Machine-learning estimates, not calculations

Calculations on cubic ScS(100)/fcc Pb(111) with ML-r2SCAN+rVV10 yield a work of separation W_sep of 0.63 J m⁻².
Calculations on tetragonal Nb3Si2(111)/tetragonal CuAl2(211) with ML-r2SCAN+rVV10 yield a work of separation W_sep of 3.34 J m⁻².
With ML-r2SCAN+rVV10, we obtain for cubic CdS(110)/rhombohedral KDyS2(10-14) a work of separation W_sep of 0.67 J m⁻².
Calculations on cubic ZrC(100)/cubic RbCaF3(100) with ML-r2SCAN+rVV10 (remark: this method failed a lab check: work of separation) yield a work of separation W_sep of 0.67 J m⁻².
Calculations on R-3m Bi2Te2S(0001) on Fm-3m CdF2(111) with ML-r2SCAN+rVV10 yield a work of separation W_sep of 0.28 J m⁻².
With ML-r2SCAN+rVV10, we obtain for cubic YSe(100)/orthorhombic PbBr2(001) (remark: this method failed a lab check: work of separation) a work of separation W_sep of 0.61 J m⁻².
With ML-r2SCAN+rVV10, we obtain for bcc W(110)/C49 ZrSi2(001) a work of separation W_sep of 4.24 J m⁻².
Calculations on trigonal SnSe2(0001)/tetragonal BaTe3(100) with ML-r2SCAN+rVV10 yield a work of separation W_sep of 0.2 J m⁻².
Calculations on V(110) on HfSi(111) (FeB structure) with ML-r2SCAN+rVV10 (remark: this method has passed no lab check, and failed one on pairs that react) yield a work of separation W_sep of 4.13 J m⁻².
With ML-r2SCAN+rVV10, we obtain for orthorhombic CoB(110)/tetragonal Zr3Te(110) a work of separation W_sep of 5.22 J m⁻².
Calculations on hexagonal LaGa2(0001)/C15 YNi2(111) with ML-r2SCAN+rVV10 yield a work of separation W_sep of 2.81 J m⁻².
Calculations on C2/m Ta2Te3(20-1) on P42/mnm CrO2(101) with ML-r2SCAN+rVV10 yield a work of separation W_sep of 0.59 J m⁻².
With ML-r2SCAN+rVV10, we obtain for chalcopyrite CuBS2(110)/orthorhombic Au2O3(110) a work of separation W_sep of 2.15 J m⁻².
Calculations on Pnma SrV2O6(100) on R-3m Bi2GeTe4(0001) with ML-r2SCAN+rVV10 yield a work of separation W_sep of 0.25 J m⁻².
Calculations on hexagonal Pt2Si3(10-10)/cubic ScAs(100) with ML-r2SCAN+rVV10 yield a work of separation W_sep of 1.26 J m⁻².
With ML-r2SCAN+rVV10, we obtain for F-43m LiZnP(110) on P21/c LaVO4(010) a work of separation W_sep of 1 J m⁻².